the Sr3SiO5 (101)/LaOF (001) heterojunction was studied in ML-r²SCAN+rVV10 with HSE06 band edges, where its hole barrier from Sr3SiO5 into LaOF equals 0.4 eV.